PbHfO₃–Sr₀.₅Pb₀.₅HfO₃ heterointerface grown on BaZrO₃(001)
functional: an ML model of a dielectric-dependent hybrid+SOC
remark: this method failed a lab check
conduction band offset of Sr₀.₅Pb₀.₅HfO₃ with respect to PbHfO₃: 0.96 eV

PbSnO₃–NaSbO₃ heterointerface grown on LaAl₀.₇₅Ga₀.₂₅O₃(001)
functional: an ML model of a dielectric-dependent hybrid+SOC
remark: this method failed a lab check
conduction band offset of NaSbO₃ with respect to PbSnO₃: -0.97 eV

SrSnO3/CaSn0.75Ge0.25O3 on SrTiO3(001)
functional: an ML model of a dielectric-dependent hybrid+SOC
remark: this method failed a lab check
conduction band offset of CaSn₀.₇₅Ge₀.₂₅O₃ with respect to SrSnO₃: 0.21 eV

KTaO₃–Sr₀.₅Pb₀.₅ZrO₃ heterointerface grown on KTaO₃(001)
functional: an ML model of a dielectric-dependent hybrid+SOC
remark: this method failed a lab check
conduction band offset of Sr₀.₅Pb₀.₅ZrO₃ with respect to KTaO₃: 1.38 eV

KSbO₃–YIn₀.₇₅Lu₀.₂₅O₃ heterointerface grown on La₀.₅Bi₀.₅Al₀.₅Sc₀.₅O₃(001)
functional: an ML model of a dielectric-dependent hybrid+SOC
remark: this method failed a lab check
conduction band offset of YIn₀.₇₅Lu₀.₂₅O₃ with respect to KSbO₃: 3.95 eV

KNbO₃–K₀.₅Na₀.₅Ta₀.₇₅Nb₀.₂₅O₃ heterointerface grown on Ca₀.₅Pb₀.₅Zr₀.₅Sn₀.₅O₃(001)
functional: an ML model of a dielectric-dependent hybrid+SOC
remark: this method failed a lab check
conduction band offset of K₀.₅Na₀.₅Ta₀.₇₅Nb₀.₂₅O₃ with respect to KNbO₃: 0.48 eV

KNbO₃–SrHfO₃ heterointerface grown on NaNbO₃(001)
functional: an ML model of a dielectric-dependent hybrid+SOC
remark: this method failed a lab check
conduction band offset of SrHfO₃ with respect to KNbO₃: 3.10 eV

PbTiO₃–SrZr₀.₇₅Hf₀.₂₅O₃ heterointerface grown on PrScO₃(001)
functional: an ML model of a dielectric-dependent hybrid+SOC
remark: this method failed a lab check
conduction band offset of SrZr₀.₇₅Hf₀.₂₅O₃ with respect to PbTiO₃: 2.11 eV

LaAl₀.₇₅Sc₀.₂₅O₃–AgTa₀.₅Nb₀.₅O₃ heterointerface grown on KNbO₃(001)
functional: an ML model of a dielectric-dependent hybrid+SOC
remark: this method failed a lab check
conduction band offset of AgTa₀.₅Nb₀.₅O₃ with respect to LaAl₀.₇₅Sc₀.₂₅O₃: -2.58 eV

CaSnO₃–LaAl₀.₂₅Sc₀.₇₅O₃ heterointerface grown on SrTiO₃(001)
functional: an ML model of a dielectric-dependent hybrid+SOC
remark: this method failed a lab check
conduction band offset of LaAl₀.₂₅Sc₀.₇₅O₃ with respect to CaSnO₃: 2.02 eV

β-Al₀.₅In₀.₅GaO₃–β-(In₀.₁₂₅Ga₀.₈₇₅)₂O₃ heterointerface grown on β-Ga₂O₃(001)
functional: an ML model of a dielectric-dependent hybrid+SOC
remark: this method failed a lab check
conduction band offset of β-In₀.₂₅Ga₁.₇₅O₃ with respect to β-Al₀.₅In₀.₅GaO₃: -0.12 eV

Ba₀.₅Sr₀.₅Zr₀.₂₅Hf₀.₇₅O₃–PbSnO₃ heterointerface grown on NdScO₃(001)
functional: an ML model of a dielectric-dependent hybrid+SOC
remark: this method failed a lab check
conduction band offset of PbSnO₃ with respect to Ba₀.₅Sr₀.₅Zr₀.₂₅Hf₀.₇₅O₃: -1.85 eV

La₀.₅Y₀.₅InO₃–PbTiO₃ heterointerface grown on GdScO₃(001)
functional: an ML model of a dielectric-dependent hybrid+SOC
remark: this method failed a lab check
conduction band offset of PbTiO₃ with respect to La₀.₅Y₀.₅InO₃: -1.57 eV

PbHfO₃–K₀.₅Na₀.₅NbO₃ heterointerface grown on SrTiO₃(001)
functional: an ML model of a dielectric-dependent hybrid+SOC
remark: this method failed a lab check
conduction band offset of K₀.₅Na₀.₅NbO₃ with respect to PbHfO₃: -0.86 eV

β-AlGaO3/β-Ga2O3 on β-AlIn0.25Ga0.75O3(001)
functional: an ML model of a dielectric-dependent hybrid+SOC
remark: this method failed a lab check
conduction band offset of β-Ga₂O₃ with respect to β-AlGaO₃: -0.93 eV

β-AlGaO₃–β-Al₀.₂₅In₀.₂₅Ga₁.₅O₃ heterointerface grown on β-Al₀.₂₅Ga₁.₇₅O₃(2̄01)
functional: an ML model of a dielectric-dependent hybrid+SOC
remark: this method failed a lab check
conduction band offset of β-Al₀.₂₅In₀.₂₅Ga₁.₅O₃ with respect to β-AlGaO₃: -0.76 eV

β-(In₀.₁₂₅Ga₀.₈₇₅)₂O₃–β-(Al₀.₇₅Ga₀.₂₅)₂O₃ heterointerface grown on β-Al₀.₇₅In₀.₂₅GaO₃(001)
functional: an ML model of a dielectric-dependent hybrid+SOC
remark: this method failed a lab check
conduction band offset of β-Al₁.₅Ga₀.₅O₃ with respect to β-In₀.₂₅Ga₁.₇₅O₃: 1.43 eV

β-Al1.25In0.5Ga0.25O3/β-Al1.5Ga0.5O3 on β-Al0.25Ga1.75O3(−201)
functional: an ML model of a dielectric-dependent hybrid+SOC
remark: this method failed a lab check
conduction band offset of β-Al₁.₅Ga₀.₅O₃ with respect to β-Al₁.₂₅In₀.₅Ga₀.₂₅O₃: 0.64 eV

Ba₀.₅Sr₀.₅ZrO₃–Y₀.₅Bi₀.₅Al₀.₂₅Sc₀.₇₅O₃ heterointerface grown on PbHfO₃(001)
functional: an ML model of a dielectric-dependent hybrid+SOC
remark: this method failed a lab check
conduction band offset of Y₀.₅Bi₀.₅Al₀.₂₅Sc₀.₇₅O₃ with respect to Ba₀.₅Sr₀.₅ZrO₃: -0.30 eV

β-Al₁.₂₅In₀.₂₅Ga₀.₅O₃–β-(Al₀.₆₂₅Ga₀.₃₇₅)₂O₃ heterointerface grown on β-Al₀.₂₅Ga₁.₇₅O₃(010)
functional: an ML model of a dielectric-dependent hybrid+SOC
remark: this method failed a lab check
conduction band offset of β-Al₁.₂₅Ga₀.₇₅O₃ with respect to β-Al₁.₂₅In₀.₂₅Ga₀.₅O₃: 0.57 eV

SrHfO₃–LaAl₀.₇₅Sc₀.₂₅O₃ heterointerface grown on LaLuO₃(001)
functional: an ML model of a dielectric-dependent hybrid+SOC
remark: this method failed a lab check
conduction band offset of LaAl₀.₇₅Sc₀.₂₅O₃ with respect to SrHfO₃: -0.21 eV

Ba₀.₅Ca₀.₅HfO₃–SrSnO₃ heterointerface grown on BaZr₀.₇₅Ti₀.₂₅O₃(001)
functional: an ML model of a dielectric-dependent hybrid+SOC
remark: this method failed a lab check
conduction band offset of SrSnO₃ with respect to Ba₀.₅Ca₀.₅HfO₃: -2.21 eV

PbTiO₃–Ba₀.₅Sr₀.₅TiO₃ heterointerface grown on SrTiO₃(001)
functional: an ML model of a dielectric-dependent hybrid+SOC
remark: this method failed a lab check
conduction band offset of Ba₀.₅Sr₀.₅TiO₃ with respect to PbTiO₃: 0.02 eV

β-Al₀.₇₅In₀.₂₅GaO₃–β-Al₁.₂₅In₀.₂₅Ga₀.₅O₃ heterointerface grown on β-Bi₁.₂₅Sc₀.₇₅O₃(010)
functional: an ML model of a dielectric-dependent hybrid+SOC
remark: this method failed a lab check
conduction band offset of β-Al₁.₂₅In₀.₂₅Ga₀.₅O₃ with respect to β-Al₀.₇₅In₀.₂₅GaO₃: 0.18 eV